Calculated results with some random noise added

Q: What does approximate HSE06 give for a single F atom replacing O paired with a single Ga atom replacing Al at nearest-neighbour distance in theta-Al2O3?
A: The defect-pair binding energy for F_O(+1) + Ga_Al(0) → F_O–Ga_Al(+1) is -0.23 eV.

Q: What does approximate HSE06 give for a complex of In on the Ga site and a Ga vacancy in zinc-blende GaAs (remark: In_Ga–v_Ga can rearrange into a lower defect; v_Ga can rearrange into a lower defect)?
A: The binding energy of the -1 complex is 0.34 eV.

Task: estimate the approximate HSE06 result for La on Hf's site next to S on O's site in monoclinic HfO2 (P21/c) (remark: a level of La_Hf–S_O may be missing).
Answer: energy released by the reaction La_Hf(-1) + S_O(+2) → La_Hf–S_O(+1) 1 eV

Q: What does approximate HSE06 give for the nearest-neighbour configuration of the Al-on-Zr substitution and a single Mg atom replacing Hf in HfZrO4 (Pc) (an ordered alloy) (remark: the host may rearrange around Al_Zr–Mg_Hf(0); Al_Zr–Mg_Hf can rearrange into a lower defect; the host may rearrange around Mg_Hf(0))?
A: The binding energy in the neutral charge state is 0.68 eV.

Task: estimate the approximate r2SCAN result for interstitial Br diffusion in TiO2 (I41/amd) (anatase, charge -1).
Answer: migration barrier (within the (0 0 1) plane) 0.61 eV

Task: estimate the approximate r2SCAN result for interstitial Ag carrying total charge +1 in In0.5Ga0.5As, with In and Ga in alternate (001) planes (the real alloy is mostly random).
Answer: hopping barrier for long-range diffusion (in all three dimensions) 1.05 eV

Task: estimate the approximate HSE06 result for a complex of a V_Si vacancy and a vacant Si site in 4H-SiC (P63mc) (remark: v_Si–v_Si(-2) can rearrange into a lower defect; v_Si–v_Si(-3) can rearrange into a lower defect; the host may rearrange around v_Si–v_Si(-3)).
Answer: -2/-3 level, VBM-referenced 2.79 eV

Task: estimate the approximate HSE06 result for a nearest-neighbor pair of a nitrogen vacancy and zirconium at an aluminum site in wurtzite AlN.
Answer: location of ε(-1/-2) above the valence band edge 4.86 eV

Q: What does approximate HSE06 give for the nearest-neighbour configuration of Li at a site normally held by Zn and N at a site normally held by O in wurtzite ZnO (remark: the host may rearrange around Li_Zn–N_O(+2))?
A: The ε(+2/-1) above the valence band maximum is 1.59 eV.

Task: estimate the approximate HSE06 result for interstitial H in the first coordination shell of one H atom in an interstitial position in crystalline InGaZnO4, with Ga and Zn ordered in rows (remark: at or just beyond a band edge in HSE06).
Answer: (+2/0) level measured from the valence band maximum 3.25 eV

Task: estimate the approximate HSE06 result for Sn on Si's site next to interstitial C in silicon.
Answer: binding energy of the +1 complex 0.24 eV

Task: estimate the approximate HSE06 result for the nearest-neighbour configuration of the Si-on-C substitution and Ge at a site normally held by C in C (Fd-3m).
Answer: binding energy (positive if they attract) (between neutral defects) -3.12 eV